Machine-learning estimates, not calculations

With ML-r2SCAN+rVV10, we obtain for P21/m TaSe3(10-2) on Immm CsS(101) (remark: this method failed a lab check: work of separation) a separation work of 0.36 J m-2.
Calculations on hexagonal CrSb(10$\bar{1}$0) grown on cubic FeRh(100) with ML-r2SCAN+rVV10 yield a separation work of 2.82 J m-2.
With ML-r2SCAN+rVV10, we obtain for the Pt(001)–PbF$_2$(111) interface (remark: this method failed a lab check: a work of adhesion's change between two substrates) an ideal work of separation (W$_{sep}$) of 0.85 J m-2.
With ML-r2SCAN+rVV10, we obtain for the Pb(001)–Si$_2$N$_2$O(110) interface (remark: this method failed its lab check) an ideal work of separation (W$_{sep}$) of 0.82 J m-2.
Calculations on the Nb(110)–Ca-terminated CaZrO$_3$(010) interface with ML-r2SCAN+rVV10 (remark: this method failed a lab check: a work of adhesion's change between two substrates) yield an ideal work of separation (W$_{sep}$) of 1.44 J m-2.
With ML-r2SCAN+rVV10, we obtain for fcc Al(100) grown on tetragonal BaWO$_4$(101) (remark: this method failed a lab check: work of separation) a separation work of 0.53 J m-2.
With ML-r2SCAN+rVV10, we obtain for cubic SrPd$_2$(111) grown on L12 HfIr$_3$(100) a separation work of 2.99 J m-2.
Calculations on tetragonal Co$_2$B(211) grown on tetragonal ZrO$_2$(100) with ML-r2SCAN+rVV10 (remark: this method failed a lab check: work of separation) yield a separation work of 1.5 J m-2.
With ML-r2SCAN+rVV10, we obtain for I4/mcm V5Si3(100) on I4/mmm Rb2CaH4(001) (remark: this method failed a lab check: work of separation) a separation work of 0.74 J m-2.
With ML-r2SCAN+rVV10, we obtain for monoclinic Co$_2$Al$_9$(101) grown on α-Ti$_3$AlC$_2$(0001) a separation work of 4.1 J m-2.
Calculations on C15 LuIr$_2$(110) grown on orthorhombic Ti$_3$B$_4$(001) with ML-r2SCAN+rVV10 yield a separation work of 4.61 J m-2.
Calculations on P21/m HfS3(001) on P63mc GaN(11-20) with ML-r2SCAN+rVV10 yield a separation work of 0.34 J m-2.